These calculated values have been blurred a little, so none is exact

Formula  Space group  Case  Theory  Remark  Result
baddeleyite-type hafnium(IV) oxide  -  Zr-for-Hf substitution paired with the Cu interstitial  approximate HSE  -  (+1/-1) charge transition level above the VBM 4.37 eV
4H-carborundum  P6$_3$mc  C-on-Si antisite paired with a Si-on-C antisite  approximate HSE  -  (+1/0) charge transition level above the VBM 0.53 eV
beta-Ga2O3  C2/m  S on O's site next to Si on Ga's site  approximate HSE  -  pairing energy (neutral defects, energy cost of separating the pair) -0.96 eV
gallium mononitride (GaN)  -  Ge-for-Ga substitution paired with the F interstitial  approximate HSE  F_i can rearrange into a lower defect  pairing energy (neutral defects, energy cost of separating the pair) 3.06 eV
zinc-blende CdTe  F-43m  P on Te's site next to P on Te's site  approximate HSE  a lower state of P_Te–P_Te(+1) may be missing  (+1/-2) charge transition level below the CBM 1.09 eV
monoclinic zirconium(IV) oxide  P2$_1$/c  Ge-for-Zr substitution paired with a Hf-for-Zr substitution  approximate HSE  -  (0/-2) charge transition level above the VBM 3.72 eV
hafnium zirconate (HfZrO$_4$)  Pc  Si-for-Hf substitution paired with an O monovacancy, an ordered alloy  approximate HSE  -  pairing energy ((Si$_{\mathrm{Hf}}$–V$_{\mathrm{O}}$)$^{••}$ formed from Si$_{\mathrm{Hf}}^{×}$ + V$_{\mathrm{O}}^{••}$, energy cost of separating the pair) 1.47 eV
elemental silicon (Si)  -  Ge–vacancy pair  approximate HSE  the host may rearrange around Ge_Si–v_Si(-2)  (-1/-2) charge transition level below the CBM 0.38 eV